Machine-learning estimates for materials that may not exist

When amorphous GaSiTeSe (atomic ratio Ga:Si:Te:Se = 10:13:35:42) is calculated with an ML model of a learned potential, the density ρ is 4.44 g/cm^3.

When amorphous In–Zn–Ga–Al–O (29.1 at.% In, 4.9 at.% Zn, 4.1 at.% Ga, 2.9 at.% Al and 59 at.% O) is calculated with ML-r2SCAN+rVV10 (remark: a learned potential made the glass), the density ρ is 6.41 g/cm^3.

When In on Cd's site in Cu2CdGeTeSe3 [Cm] is calculated with ML-r2SCAN+rVV10 with HSE06 band edges (remark: further charges may be stable), the charge-state transition level (1+/0) referenced to the VBM is 0.78 eV.

We ran ML-r2SCAN+rVV10 with HSE06 band edges on Pbcn Mo2C(111) on a Pnnm In4Te3(010) substrate (remark: this method failed a lab check) and found that its n-type barrier height is 0.15 eV.

We ran ML-r2SCAN meta-GGA on Ni3CrBa2P4 [P-4m2] and found that its formation energy is -0.80 eV/atom.

We ran ML-r2SCAN+rVV10 with HSE06 band edges on R-3m PtCoO2(01-12) on Cmce LaOS(111) (remark: this method failed a lab check) and found that its n-type barrier height is 2.13 eV.

We ran ML-r2SCAN with HSE06 band edges on a film of TiRe on AlN(000-1) (remark: this method failed a lab check) and found that its n-type barrier height is 2.40 eV.

When crystalline Pd on amorphous HfO2 is calculated with ML-r2SCAN meta-GGA (remark: a learned potential made the glass; this method failed a lab check), the effective metal work function is 5.17 eV.

We ran ML-r2SCAN meta-GGA on Sr2InSn4 [P21/m] and found that its G-modulus is 15.5 GPa.

We ran ML-r2SCAN meta-GGA on a film of WIr on Al2O3 (remark: a learned potential made the glass) and found that its unrelaxed work of adhesion is 2.26 J/m^2.

We ran ML-r2SCAN meta-GGA on a dilute Sb dopant in Sc [P63/mmc] and found that its ΔH_sol (elemental solute reference) is -2.09 eV.

We ran ML-r2SCAN meta-GGA on a dilute S solute in Au [Fm-3m] and found that its ΔH_sol (elemental solute reference) is 1.44 eV.

We ran ML-RPBE on Ga3La2(001) surface [Cmcm] and found that its H adsorption energy (RPBE) is -0.37 eV.

We ran ML-r2SCAN+rVV10 on CuZnTeSe [Pmn21] (remark: without LO-TO splitting) and found that its highest Γ-point phonon frequency is 223 cm-1.

When Zn5Te3S2O20 [P3m1] is calculated with ML-r2SCAN+U, the G-modulus is 35.1 GPa.

We ran ML-r2SCAN meta-GGA on InAuS2 [R-3m] (remark: without LO-TO splitting) and found that its highest Γ-point phonon frequency is 401 cm-1.

When amorphous Si68Ca13Zn10B9 oxide is calculated with ML-r2SCAN meta-GGA (remark: a learned potential made the glass), the static relative permittivity εr is 5.54.

We ran an ML model of a dielectric-dependent hybrid + SOC on PbHf0.25Sn0.75O3/Ba0.5Pb0.5SnO3 on BaTiO3(001) (remark: this method failed a lab check) and found that its conduction-band edge of Ba0.5Pb0.5SnO3 above that of PbHf0.25Sn0.75O3 is -0.69 eV.

When Sc2GaN3 [Cc] is calculated with ML-r2SCAN meta-GGA, the static dielectric constant is 15.6.

When Fm-3m LaP(100) covered by P63/mmc Ta2GaC(0001) is calculated with ML-r2SCAN+rVV10 (remark: this method failed a lab check), the work of separation per unit area is 2.68 J/m^2.

When interstitial S in YSc3Pt4Sb4 [P-43m] (in the growth that favours it most) is calculated with ML-r2SCAN+rVV10 with HSE06 band edges (remark: further charges may be stable), the defect formation energy at mid-gap is 2.66 eV.

When amorphous Hf–Zr–O–N (25.2 at.% Hf, 8.8 at.% Zr, 62 at.% O and 4 at.% N) is calculated with ML-r2SCAN+rVV10 (remark: a learned potential made the glass), the formation energy relative to the pure elements is -3.58 eV/atom.

When Mg9Rb2Ge4S13 [C2/c] is calculated with ML-HSE06+D3, the formation energy is -1.23 eV/atom.

We ran ML-r2SCAN with HSE06's shift on amorphous Si–Y–B–O–N (20.6 at.% Si, 12.2 at.% Y, 5.3 at.% B, 50.7 at.% O and 11.1 at.% N) (remark: a learned potential made the glass; this method failed a lab check) and found that its predicted optical gap E_opt from Tauc extrapolation is 5.30 eV.